{"compound": "CaFe2GeC", "space_group": "P63/mmc", "method": "ML-r²SCAN", "Fermi-level density of states [per eV per atom]": 0.33}
{"compound": "MgTi4N2S", "space_group": "P-6m2", "method": "ML-r²SCAN", "Fermi-level density of states [per eV per atom]": 0.48}
{"compound": "Zr2ScSi4", "space_group": "Cmme", "method": "ML-r2SCAN+rVV10", "Fermi-level density of states [per eV per atom]": 0.28}
{"compound": "Mg2Rh4BaSb3", "space_group": "P-4m2", "method": "ML-r²SCAN", "Fermi-level density of states [per eV per atom]": 0.54}
{"compound": "LaAu4InCu2", "space_group": "Pmm2", "method": "ML-r²SCAN", "Fermi-level density of states [per eV per atom]": 0.36}
{"compound": "In6ZrSn2", "space_group": "P-62m", "method": "ML-r²SCAN", "Fermi-level density of states [per eV per atom]": 0.47}
{"compound": "V6PtSn", "space_group": "Pm-3", "method": "ML-r²SCAN", "Fermi-level density of states [per eV per atom]": 1.0}
{"compound": "Rh2NbGe", "space_group": "I4/mmm", "method": "ML-r²SCAN", "Fermi-level density of states [per eV per atom]": 0.55}
{"compound": "SmRh2Pt3", "space_group": "P6/mmm", "method": "ML-r2SCAN+rVV10", "Fermi-level density of states [per eV per atom]": 0.8}
{"compound": "Th6PtC4", "space_group": "C2/m", "method": "ML-r2SCAN+rVV10", "Fermi-level density of states [per eV per atom]": 0.51}
{"compound": "V9CuBi3Pd6Rh10", "space_group": "P21/m", "method": "ML-r²SCAN", "Fermi-level density of states [per eV per atom]": 0.6}
{"compound": "La3Sc2S7", "space_group": "Cm", "method": "ML-LDA", "Fermi-level density of states [per eV per atom]": 0.16}
{"compound": "YCaSn6", "space_group": "P-6m2", "method": "ML-r²SCAN", "Fermi-level density of states [per eV per atom]": 0.42}
{"compound": "Sn2Hf2N3", "space_group": "R-3m", "method": "ML-r2SCAN+rVV10", "Fermi-level density of states [per eV per atom]": 0.19}
{"compound": "Cu8MgSi2", "space_group": "Immm", "method": "ML-r²SCAN", "Fermi-level density of states [per eV per atom]": 0.28}
{"compound": "Ni11Ge3Al3", "space_group": "P-62m", "method": "ML-r²SCAN", "Fermi-level density of states [per eV per atom]": 0.42}
{"compound": "TbPt2Be2", "space_group": "I4/mmm", "method": "ML-r²SCAN", "Fermi-level density of states [per eV per atom]": 0.40}
{"compound": "Ti3Se2S4", "space_group": "P3m1", "method": "ML-r2SCAN+rVV10", "Fermi-level density of states [per eV per atom]": 0.15}
{"compound": "ZnNiPd4Au2", "space_group": "P-6m2", "method": "ML-r²SCAN", "Fermi-level density of states [per eV per atom]": 0.57}
{"compound": "Sc4MgPtCu2", "space_group": "R-3m", "method": "ML-r²SCAN", "Fermi-level density of states [per eV per atom]": 0.7}
{"compound": "SrTi3Bi4", "space_group": "Fmmm", "method": "ML-r²SCAN", "Fermi-level density of states [per eV per atom]": 0.35}
{"compound": "SrLaY3SiGeIr9", "space_group": "Cm", "method": "ML-r²SCAN", "Fermi-level density of states [per eV per atom]": 0.53}
{"compound": "Y4Cu3Ga", "space_group": "P-6m2", "method": "ML-r²SCAN", "Fermi-level density of states [per eV per atom]": 0.7}
{"compound": "Nb4SiSeS3", "space_group": "I4/mcm", "method": "ML-r²SCAN", "Fermi-level density of states [per eV per atom]": 0.36}